Predictions of a model fitted to DFT for possibly hypothetical materials:

RbNaCuP (120) (space group Pmmn); ML-DFT-r2SCAN; E_vac − E_VBM: 2.1 eV
Sn2WSe2 (space group C2/m), (110) surface; ML-DFT-r2SCAN; WF: 4.3 eV
NbNi3 on F-terminated diamond(110); ML-r2SCAN with HSE06 band edges (remark: this method failed a lab check); φ_Bn: 0.9 eV
NbFe2 (space group P6222), (11-21) surface; ML-r2SCAN+rVV10; γ_surf: 2.9 J/m2
SrGa₂Si₂ (0001) (space group P3̄m1); ML-r2SCAN+rVV10; γ_surf: 0.9 J/m2
Cs₂K₂TiS₄ (space group P4₂/mcm); ML-DFT-HSE06; optical dielectric constant: 3.4
Ba₃Zn₂Ga₃NiO₃ (space group P4/nmm); ML-DFT-r2SCAN; unscreened plasma frequency: 3.4 eV
a-Sc₀.₈Al₀.₂O₁.₉ on 3C-SiC; ML-r2SCAN with hybrid band edges (remark: a learned potential made the glass; this method failed a lab check); CBO (insulator − the semiconductor): 2.6 eV